ML-r2SCAN+rVV10 with HSE06 band edges predicts that an Ir(110) contact on SiC(110) [F-43m] (remark: this method failed a lab check) has a Schottky barrier height for electrons of 0.85 eV.
ML-r2SCAN+rVV10 with HSE06 band edges predicts that a LaCd(110) contact on ZnTe(110) (remark: this method failed a lab check) has a Schottky barrier height for electrons of 0.84 eV.
ML-r2SCAN+rVV10 with HSE06 band edges predicts that a K(111) contact on Y2GeO5(20-1) (remark: this method failed a lab check) has a Schottky barrier height for electrons of 0.84 eV.
ML-r2SCAN+rVV10 with HSE06 band edges gives a TaMoN(001) contact on trigonal SiO2(10-10) (remark: this method failed a lab check) a Schottky barrier height for electrons of 3.14 eV.
ML-r2SCAN+rVV10 with HSE06 band edges gives a CuAu3(110) contact on Ag2GeO3(001) (remark: this method failed a lab check) a Schottky barrier height for electrons of 0.23 eV.
ML-r2SCAN+rVV10 with HSE06 band edges gives P6222 NbGe2(0001) on Fm-3m SrO(100) (remark: this method failed a lab check) a Schottky barrier height for electrons of 1.34 eV.
ML-r2SCAN+rVV10 with HSE06 band edges predicts that Fm-3m Pt(110) on P42/mnm GeO2(110) (remark: this method failed a lab check) has a Schottky barrier height for electrons of 0.75 eV.
ML-r2SCAN+rVV10 with HSE06 band edges predicts that Pnnm PtGe2(010) on R-3c In5Cl9(10-11) (remark: this method failed a lab check) has a Schottky barrier height for electrons of 0.96 eV.
ML-r2SCAN+rVV10 with HSE06 band edges predicts that a TiB2(0001) contact on RbLaSe2(10-14) (remark: this method failed a lab check) has a Schottky barrier height for electrons of 0.57 eV.
ML-r2SCAN+rVV10 with HSE06 band edges gives a LaRu2(110) contact on CaO2H2(0001), coincidence cell 2 (remark: this method failed a lab check) a Schottky barrier height for electrons of 1.29 eV.
ML-r2SCAN+rVV10 with HSE06 band edges gives a MnIr(110) contact on RuGa2(001) (remark: this method failed a lab check) a Schottky barrier height for electrons of 0.79 eV.
ML-r2SCAN+rVV10 with HSE06 band edges gives a Cu3Ge(001) contact on Zn2V2O7(021) (remark: this method failed a lab check) a Schottky barrier height for electrons of 0.32 eV.
ML-r2SCAN+rVV10 with HSE06 band edges gives a Ti3Al(10-10) contact on PbF2(110) (remark: this method failed a lab check) a Schottky barrier height for electrons of 1.78 eV.
ML-r2SCAN+rVV10 with HSE06 band edges gives a Ti2O3(0001) contact on CaS(100), coincidence cell 2 (remark: this method failed a lab check) a Schottky barrier height for electrons of 0.51 eV.
ML-r2SCAN+rVV10 with HSE06 band edges gives a ScAl3(110) contact on Cu2HgSiSe4(010) (remark: this method failed a lab check) a Schottky barrier height for electrons of 0.16 eV.
ML-r2SCAN+rVV10 with HSE06 band edges predicts that a V6C5(0001) contact on SnO2(101) (remark: this method failed a lab check) has a Schottky barrier height for electrons of -0.20 eV.
ML-r2SCAN+rVV10 with HSE06 band edges gives a TiN(100) contact on BaZnO2(0001), coincidence cell 2 (remark: this method failed a lab check) a Schottky barrier height for electrons of 0.57 eV.
ML-r2SCAN+rVV10 with HSE06 band edges predicts that a NdGa2(0001) contact on SiC(110) [F-43m] (remark: this method failed a lab check; 4f levels left out) has a Schottky barrier height for electrons of 0.66 eV.
ML-r2SCAN+rVV10 with HSE06 band edges predicts that a HfH2(112) contact on Ba2PdF6(100) (remark: this method failed a lab check) has a Schottky barrier height for electrons of 1.14 eV.
ML-r2SCAN+rVV10 with HSE06 band edges predicts that a Ni3P(100) contact on YOF(0001) (remark: this method failed a lab check) has a Schottky barrier height for electrons of 3.08 eV.
ML-r2SCAN+rVV10 with HSE06 band edges gives a ZrSi2(010) contact on zinc-blende BN(110) (remark: this method failed a lab check) a Schottky barrier height for electrons of 2.79 eV.
ML-r2SCAN+rVV10 with HSE06 band edges predicts that a Fe(100) contact on Li3Sb(100) (remark: this method failed a lab check) has a Schottky barrier height for electrons of 0.40 eV.
ML-r2SCAN+rVV10 with HSE06 band edges gives Fm-3m TiN(100) on I41/amd HfSiO4(101), fit 3 (remark: this method failed a lab check) a Schottky barrier height for electrons of 2.95 eV.
ML-r2SCAN+rVV10 with HSE06 band edges predicts that a ScPd3(100) contact on Y3TaO7(010) (remark: this method failed a lab check) has a Schottky barrier height for electrons of 1.52 eV.